| compound | space group | theory | colour parameter L* |
|---|---|---|---|
| Au2 Ca3 In3 Pt1 | P-62m | ML-r²SCAN | 81.6 |
| La1 Mn2 | P-3m1 | ML-r²SCAN | 81.2 |
| Ni4 Rh2 Zn1 | C2/m | ML-r²SCAN | 86.2 |
| H1 Mg1 Y2 Zn4 | R-3m | ML-r²SCAN | 78.2 |
| Rh1 Sc4 W1 | P2/m | ML-r²SCAN | 76.8 |
| Cu1 Ir2 Ti6 | Immm | ML-r²SCAN | 80.0 |
| Co2 Sb1 Zr1 | P6_3/mmc | ML-r²SCAN | 74.4 |
| Ag1 Ni2 Pd1 | Cmmm | ML-r²SCAN | 84.1 |